Machine-learned estimates follow: all values approximate what the named method would give, and none is a calculation or measurement. Some random noise has been added.

Surrogate r2SCAN relaxed separation energy per unit area for a layer of Ru(0001) on a substrate of ZrC(110) (rock salt structure) with 4.0e14 H atoms per square centimetre sandwiched between them (remark: not checked against measurements): 3.4 J/m².
Turning to Hf substituting for Ga next to O occupying one As site in zinc-blende GaAs, the surrogate HSE06 binding energy (energy released when two neutral defects form a neutral pair) amounts to about 1.37 eV.
If you need the binding energy (cost of moving the two defects far apart, all species neutral) for the nearest-neighbour configuration of the Bi-on-O substitution and one Ti atom in place of a host Zn atom in wurtzite ZnO, surrogate HSE06 gives 0.59 eV.
Within the surrogate HSE06 approximation, the pair stabilization energy (energy saved by combining two neutral defects into a neutral complex) for the nearest-neighbour pair of an extra Ta atom on the monolayer and Cu at a site normally held by W in monolayer WS2 takes the value 5.42 eV.
The short answer is that the surrogate r2SCAN best-site segregation energy (interface minus semiconductor interior) for the Sr (fcc)/Si(111) interface with an extra Cl atom between lattice sites (remark: an idealized interface) is -1.82 eV.
Applied to Co substituting for Ge and a single Ba atom replacing Si side by side in SiGe (F-43m), surrogate HSE06 gives the binding energy (neutral pair relative to its separate neutral parts, positive if bound) as 1.4 eV.
Entry for a complex of one vacancy and three Se on adjoining lattice sites in Si (Fd-3m) with the B interstitial attached (remark: all defects neutral): surrogate HSE06 interstitial trapping energy = 1.5 eV.
For the minimum segregation energy (interface minus semiconductor interior, at the most favourable site) of Al at an interstitial site where Ir2Si meets Si(110) (remark: an idealized interface), surrogate r2SCAN yields about -3.19 eV.
For interstitial vanadium in the interfacial region of SrGe/Si(110) (remark: an idealized interface), surrogate r2SCAN gives the segregation energy (negative when the best interface site is more stable than a site inside the semiconductor) as -1.5 eV.
